Surrogate-model predictions

a fluorite ThO₂ (111)/rhombohedral TlErS₂ (0001) stack was studied in surrogate r²SCAN+rVV10, where its interfacial work of separation equals 0.3 J m-2.

Within surrogate r²SCAN+rVV10, a cubic HfN (100)/PbFCl-type LaSF (001) stack (remark: this method failed a lab check: work of separation) is found to have an interfacial work of separation of 1.14 J m-2.

Within surrogate r²SCAN+rVV10, a tetragonal PbF₄ (001)/cubic Tl₂PtCl₆ (100) stack is found to have an interfacial work of separation of 0.22 J m-2.

a cubic Ti₂C (110)/cubic Fe (100) stack was studied in surrogate r²SCAN+rVV10, where its interfacial work of separation equals 3.93 J m-2.